Machine-learning estimates, not calculations

At the ML-predicted HSE level, the K$_\text{Hf}$-La$_\text{Hf}$ associate in ferroelectric orthorhombic hafnium dioxide shows a binding energy (positive if they attract) (K_Hf(-3) + La_Hf(-1) → K_Hf–La_Hf(-4)) of -0.25 eV.
At the ML-estimated HSE level, Sc on Ga's site next to Ta on Ga's site in zinc-blende GaP (F-43m) shows a binding energy (positive if they attract) (Sc_Ga(0) + Ta_Ga(0) → Sc_Ga–Ta_Ga(0)) of 0.15 eV.
According to ML-predicted HSE, the C$_\text{Si}$-Cl$_\text{C}$ associate in 3C-silicon carbide (F$\bar{4}$3m, cubic) has a binding energy (positive if they attract) (C_Si(0) + Cl_C(+2) → C_Si–Cl_C(+2)) of 2.16 eV.
At the ML-estimated HSE level, the Mg$_\text{Al}$-C$_\text{i}$ associate in θ-aluminium oxide shows a binding energy (positive if they attract) (Mg_Al(-1) + C_i(+2) → Mg_Al–C_i(+1)) of 1.52 eV.